# A fitted model's guesses for possibly hypothetical materials

ML-r2SCAN+U run on Sr4CaY2Cu2O10 (P63/mmc), at 300 K finished: thermal diffusivity due to phonons = 1.60 mm²/s
ML-r2SCAN meta-GGA run on ordered Si0.75Sn0.25 (Fmm2) finished: average interband contribution to Im(ε) in the 800–2500 nm range = 8.5
ML-r2SCAN shifted to the HSE06 gap run on NaCu7CdO2(SeO3)2Cl9 (C2/m) finished: predicted blueshift of the absorption onset from the bandgap = 0.118 eV
ML-DD-r2SCANH with spin-orbit coupling run on LiAgC12F10 (Aea2) finished: smallest vertical gap relative to the band gap Eg, both from DD-r2SCANH = 0.175 eV
ML-r2SCAN meta-GGA run on amorphous B55Mo36Ni9 (remark: a learned potential made the glass) finished: mean bond distance = 2.385 Å
ML-r2SCAN meta-GGA run on BaY12Te10Pt (Cm) finished: Im ε_inter at ħω = 5 eV = 9.0
ML-r2SCAN meta-GGA run on TiSb6PdO12 (P-421m), at 300 K finished: 90% quantile of the κL-weighted phonon frequency distribution = 229 1/cm
ML-r2SCAN+rVV10 with HSE06 band edges run on InAlAs2 (I-42d), Fe on Al's site, in the growth that favours it most (remark: further charges may be stable) finished: charge-state 0 formation energy (EF at the VB maximum) = 0.99 eV
ML-r2SCAN meta-GGA run on Ba5Pr4Ni23Ge18 (P4/nmm) finished: highest plasma frequency ωp in any direction = 4.13 eV
ML-r2SCAN+rVV10 run on LiPb(01-12) grown on lead selenide (100) finished: interface dipole potential step ΔV = -0.19 eV
ML-r2SCAN meta-GGA run on Ni9InAs2 (P4/mmm) finished: Im ε_inter at ħω = 3 eV = 9.2
ML-r2SCAN meta-GGA run on Hg2ZnS3 (Imm2) finished: gravimetric heat capacity at constant volume (298 K) = 0.247 J g⁻¹ K⁻¹